Learned estimates of DFT results for possibly hypothetical materials (not calculations)

Calculations on a-Nb0.76La0.24O2.26 with ML-r2SCAN+rVV10 (remark: a learned potential made the glass) yield a formation energy per atom (E_form) of -3.10 eV/atom.
Calculations on a-SiBaOxNy (Si:Ba = 73:27, O:N = 59:41) with ML-r2SCAN+rVV10 (remark: a learned potential made the glass) yield a formation energy per atom (E_form) of -2.28 eV/atom.